Rough figures, taken from calculations and perturbed at random

With approximate HSE06, we obtain for a Ga_Cd-Cl_Te pair in CdTe (cadmium(II) telluride) a charge-state transition level (2+/0) under the CBM of 0.65 eV. With approximate r2SCAN, we obtain for Ni interstitial migration in monoclinic zirconium oxide (P21/c, no. 14) (doubly positive) (remark: At the highest saddle the closed shell isn't the lowest electronic state; If the spin changes on the way, to 2 unpaired electrons, the barrier in r2SCAN could be as low as 3.06 eV; If the spin changes on the way, to 2 unpaired electrons, the barrier in HSE06 could be as low as 2.79 eV) an E_mig within the (1 0 0) plane of 3.77 eV. With approximate HSE06, we obtain for Cl on O's site next to N on O's site in α-Al2O3 (R-3c) (remark: the host may rearrange around Cl_O–N_O(-2); at or just beyond a band edge in HSE06) a charge-state transition level (0/2−) under the CBM of 0.2 eV. With approximate HSE06, we obtain for a P_Si-Ge_Si pair in alpha-quartz silicon dioxide (remark: the host may rearrange around Ge_Si–P_Si(-1)) a pairing energy (positive = bound) for Ge_Si× + P_Si′ -> (Ge_Si–P_Si)′ of 0.99 eV. Calculations on a Sn_Hf-Ba_Hf pair in monoclinic hafnium dioxide (P21/c, no. 14) with approximate HSE06 yield a pairing energy (positive = bound) for Ba_Hf′ + Sn_Hf× -> (Ba_Hf–Sn_Hf)′ of 0.57 eV. With approximate HSE06, we obtain for N on O's site next to N on O's site in wurtzite ZnO (P63mc) a charge-state transition level (−/2−) referenced to the VBM of 1.93 eV. With approximate HSE06, we obtain for a W_Hf-N_O pair in ordered Hf0.5Zr0.5O2 (Pc, no. 7) (an ordered alloy) (remark: N_O–W_Hf(+5) may not be converged; a level of N_O–W_Hf may be missing) a charge-state transition level (5+/3+) referenced to the VBM of 1.37 eV. With approximate HSE06, we obtain for a H_i-Va_B pair in h-boron nitride (remark: v_B can rearrange into a lower defect) a pairing energy (positive = bound) for Va_B′ + H_i× -> (Va_B–H_i)′ of 5.27 eV. Calculations on a C_i-Ti_Si pair in 4H-carborundum (P63mc, no. 186) with approximate HSE06 yield a charge-state transition level (−/2−) under the CBM of -0.24 eV. Calculations on a H_i-Va_Sr pair in tetragonal strontium titanium oxide with approximate HSE06 (remark: sensitive to the host's soft mode; the perfect host can distort, which the reference lacks; the host may rearrange around v_Sr–H_i(+1); the host may rearrange around v_Sr(0)) yield a pairing energy (positive = bound) for Va_Sr× + H_i• -> (Va_Sr–H_i)• of 1.03 eV. Calculations on Pt interstitial migration in zinc-blende boron monoarsenide (F-43m, no. 216) (net charge 0) with approximate r2SCAN yield an E_mig for 3D diffusion of 1.01 eV. Calculations on a Cd_Ga-B_Ga pair in GaN (gallium(III) nitride) with approximate HSE06 yield a pairing energy (positive = bound) for B_Ga× + Cd_Ga′ -> (B_Ga–Cd_Ga)′ of 0.31 eV. With approximate HSE06, we obtain for Be on Ga's site next to Ga on As's site in zinc-blende GaAs (F-43m) a charge-state transition level (+/0) referenced to the VBM of 0.22 eV. Calculations on Ga interstitial migration in Si (elemental silicon) (singly positive) with approximate HSE06 yield an E_mig for 3D diffusion of 1.51 eV. With approximate HSE06, we obtain for Va_C-mediated In_C diffusion in diamond-cubic carbon (Fd-3m, no. 227) (doubly negative, unpaired electrons: 1) (remark: r2SCAN's barrier changed by -0.86 eV from the smaller supercell to the larger, so it may not be converged in the cell's size) an E_mig for 3D diffusion of 10.07 eV. Calculations on vanadium interstitial migration in β-gallia (C2/m, no. 12) (triply positive, unpaired electrons: 2) with approximate r2SCAN (remark: In r2SCAN a form with the displaced host atom further from the guest, or the host further rearranged, lies up to 0.2 eV below the lowest compact form) yield a ΔE_m ([0 0 1] direction) of 0.82 eV. With approximate r2SCAN, we obtain for P migration by the interstitial mechanism in GeO2 (P3121) (α-quartz, charge -1) (remark: In r2SCAN a form with the displaced host atom further from the guest, or the host further rearranged, lies up to 0.3 eV below the lowest compact form) an E_mig for 3D diffusion of 1.89 eV. Calculations on an O_i-Mo_In pair in bixbyite indium sesquioxide with approximate HSE06 yield a charge-state transition level (3+/+) referenced to the VBM of 0.87 eV. With approximate HSE06, we obtain for Al on Ti's site next to a vacancy of O in anatase TiO2 (I41/amd) a pairing energy (positive = bound) for neutral defects of 3.49 eV. Calculations on Va_Ir-mediated Nb_Ir diffusion in Ir (iridium) with approximate r2SCAN yield an E_mig for 3D diffusion of 2.64 eV. Calculations on a P_Si-F_O pair in sinoite (disilicon dinitride oxide) with approximate HSE06 yield a pairing energy (positive = bound) for F_O• + P_Si• -> (F_O–P_Si)•• of -0.96 eV. Calculations on the point defect Li_Mg in MgO (magnesia) with approximate HSE06 yield a charge-state transition level (0/−) referenced to the VBM of 0.6 eV. Calculations on a H_i-Hf_La pair in hexagonal lanthanum(III) oxide (P-3m1, no. 164) with approximate HSE06 yield a pairing energy (positive = bound) for Fermi level in the middle of the gap of 0.22 eV. Calculations on B migration by the interstitial mechanism in Si3N4 (P63/m) (β-phase, charge +1) with approximate r2SCAN yield a ΔE_m ([0 0 1] direction) of 0.53 eV.